Compound; Space group; System; Method; Remark; E(0/−1) - E_VBM [eV]
tetragonal CsDyS4; P4/nbm; point defect Sn_S; ML-r2SCAN+rVV10 with HSE06 band edges; "further charges may be stable; 4f levels left out"; 1.09